Values estimated by a neural network.

When the (021) surface of SrIn3 [Cmce] is calculated with ML-LDA, the workfunction is 3.60 eV. We ran ML-r2SCAN+rVV10 on a (100) slab of intermetallic MnZn<sub>2</sub> [Fd-3m] and found that its workfunction is 4.23 eV. We ran ML-r2SCAN on a (0001) slab of intermetallic KAu<sub>8</sub>Ga<sub>14</sub> [P-3m1] and found that its workfunction is 1.81 eV. When the (11-22) surface of Pt2Se [P63/mmc] is calculated with ML-r2SCAN, the workfunction is 5.24 eV. When a (01-12) slab of Ca<sub>3</sub>Y<sub>9</sub>VNi<sub>3</sub>Ag<sub>8</sub> [R3] is calculated with ML-r2SCAN, the workfunction is 3.01 eV. When the (010) surface of Th4SnN2O [Pmmm] is calculated with ML-r2SCAN, the workfunction is 2.77 eV. When a (111) slab of ordered Hf<sub>0.5</sub>Zr<sub>0.5</sub>Ru [Fm-3m] is calculated with ML-PBEsol, the workfunction is 3.49 eV. When a (12-30) slab of intermetallic Cu<sub>3</sub>Ni<sub>6</sub>Ag<sub>4</sub> [P6<sub>3</sub>/m] is calculated with ML-r2SCAN, the workfunction is 4.56 eV.